Surrogate-model predictions (not first-principles results).

Compound & Symmetry & Case & Method & Remark & Result \\
\hline
interface of In0.125Ga0.875As0.125Sb0.875 with AlGaSb (37.5% Al) on In0.3125Al0.375Ga0.3125As0.6875Sb0.3125(001) & - & - & ML-HSE06+SOC & this method failed a lab check & conduction band offset Ec(Al0.375Ga0.625Sb) − Ec(In0.125Ga0.875As0.125Sb0.875) 0.33 eV \\
Na2BaCoO4 & I-42m, no. 121 & - & ML-r2SCAN & - & average linear thermal expansion coefficient at 300 K 17.4 ×10⁻⁶ K⁻¹ \\
Ba2Pa2O7 & Cmcm, no. 63 & H interstitial (H_i) & an ML model of the study of a defect (r2SCAN, against HSE06's band edges) & further charges may be stable & defect formation energy for a midgap Fermi level, minimized over the allowed atomic chemical potentials 0.26 eV \\
Pb (100) contact to ML Bi2Te3 & - & - & ML-r2SCAN+rVV10 with HSE06 band edges & this method failed a lab check & electron barrier height -0.73 eV \\
Ba3Fe3NbHf2O14 & P321, no. 150 & - & ML-r2SCAN+U & - & compression modulus 99 GPa \\
Rb6Y2MgSn10O27 & P3m1, no. 156 & - & ML-r2SCANh & - & ion-clamped dielectric constant 3.24 \\
interface of SiGe (40.625% Ge) with In0.25Al0.75As0.6875Sb0.3125 on In0.15Ga0.85As(001) & - & - & ML-HSE06+SOC & this method failed a lab check & valence band offset Ev(Si0.59375Ge0.40625) − Ev(In0.25Al0.75As0.6875Sb0.3125) 0.04 eV \\
a-Zn36.4In9Y1.9O52.7 & - & - & ML-r2SCAN & a learned potential made the glass & low-frequency dielectric constant 13.5 \\
eta-carbide Mo3Mn3C & - & - & ML-r2SCAN & without LO-TO splitting & top zone-centre optical mode 644 1/cm \\
InAs0.3125P0.6875/In0.8125Ga0.1875As0.8125P0.1875 on InP(001) & - & - & ML-HSE06+SOC & this method failed a lab check & conduction band offset Ec(In0.8125Ga0.1875As0.8125P0.1875) − Ec(InAs0.3125P0.6875) -0.20 eV \\
Rb2Cr(SeO4)2·6H2O & P21/c, no. 14 & - & ML-r2SCAN & - & predicted band-gap energy 1.26 eV \\
LiMgTiSbO6 & R3 & - & ML-r2SCAN+U & - & electron band mass 2.31 mₑ \\
Ag2Ga2GeO6 & C2/m & (001) surface & ML-r2SCAN & - & surface energy 0.91 J/m² \\
Sc2Zr5O13 & R3 & Zr vacancy & ML-HSE06 & further charges may be stable & ε(0/−) − Ev 1.59 eV \\
Ga2O3 (0001) [R-3c] contacted by Ba3SnO (110) [Pm-3m] & - & - & ML-r2SCAN+rVV10 with HSE06 band edges & this method failed a lab check & electron barrier height 0.42 eV \\
CdTe (110) [F-43m] contacted by LiPb (10-11) [R-3m] & - & - & ML-r2SCAN+rVV10 with HSE06 band edges & this method failed a lab check & electron barrier height 0.13 eV \\
amorphous Si51Al33Sr16 oxynitride with 8% N & - & - & ML-r2SCAN & a learned potential made the glass & predicted Eg (with band tails) 3.85 eV \\
ScBN2 & R-3m & - & ML-r2SCAN & - & compression modulus 197 GPa \\
Y2CuSc4O10 & P21/c, no. 14 & - & ML-r2SCAN & - & electron band mass 12.9 mₑ \\
interface of AlAsSb (56.25% Sb) with AlSb on AlSb(001) & - & - & ML-HSE06+SOC & this method failed a lab check & conduction band offset Ec(AlSb) − Ec(AlAs0.4375Sb0.5625) 0.40 eV \\
BaCaZr2O6 & P-1 & temperature: 300 & ML-r2SCAN & - & average LTC at 300 K excluding isotope scattering, from r2SCAN Boltzmann transport calculations 2.26 W/m-K \\
Al2CS & C222, no. 21 & - & ML-r2SCAN & - & average LTC at 300 K excluding isotope scattering, from r2SCAN Boltzmann transport calculations 63 W/m-K \\
BeAl2Hg3Sb3S7 & P63mc, no. 186 & - & ML-r2SCAN+rVV10 & - & ΔHf -0.62 eV/atom \\
Mo4Au4C3Se4 & C2/m, no. 12 & - & ML-rev-vdW-DF2 & - & predicted band-gap energy 0.00 eV \\